According to ML-r²SCAN, the (010) surface plane of YW (Cmcm, orthorhombic) has an O adsorption energy (r2SCAN) of -3.03 eV.
According to ML-RPBE, the (101) surface plane of Zn$_{4}$Pd$_{2}$AuSb$_{8}$ (I$\bar{4}$2m, tetragonal) has a CO adsorption energy (RPBE) of -0.38 eV.
At the ML-RPBE level, the (131) surface plane of ScB$_{5}$ (Cmmm, orthorhombic) shows a CO adsorption energy (RPBE) of -1.41 eV.
According to ML-RPBE, the (110) surface plane of BaNi$_{5}$P$_{2}$ (Immm, orthorhombic) has an E$_{ads}$(H) from RPBE of -0.41 eV.
According to ML-BEEF-vdW, on RPBE's structures, the (101) surface plane of MoCuZnGeTe$_{4}$ (I$\bar{4}$, tetragonal) has an E$_{ads}$(H) from BEEF-vdW of -0.10 eV.
At the ML model of the study of adsorption in HSE06 (starting from r2SCAN's structures) level, the (110) surface plane of La$_{3}$Al$_{5}$O$_{12}$ garnet shows a HSE06 adsorption energy of OH of 0.27 eV.
According to ML-r²SCAN, the (110) surface of V5Te4 (I4/m) has a F adsorption energy (r2SCAN) of -1.00 eV.
According to ML-RPBE, the (111) surface plane of Ti$_{12}$CoAl$_{3}$ (P4/mmm, tetragonal) has an E$_{ads}$(C) from RPBE of 0.25 eV.
At the ML-r²SCAN level, the (123) surface of ZrNbAl16Si4 (Immm) shows a H adsorption energy (r2SCAN) of -0.30 eV.
According to an ML model of the study of adsorption in HSE06 (starting from r2SCAN+rVV10's structures), the (001) surface of Hg4GeTe5 (P21) has a DFT-HSE06 adsorption energy of atomic sulfur of 0.72 eV.
According to ML-r²SCAN, the (001) surface plane of Ba$_{2}$LaPuO$_{6}$ (P2$_{1}$/c, monoclinic) has a C adsorption energy (r2SCAN) of 4.24 eV.
According to ML-r²SCAN, the (100) surface plane of ZrSc$_{6}$Ti$_{2}$Sn$_{3}$Ru$_{4}$ (I$\bar{4}$m2, tetragonal) has a C adsorption energy (r2SCAN) of 1.00 eV.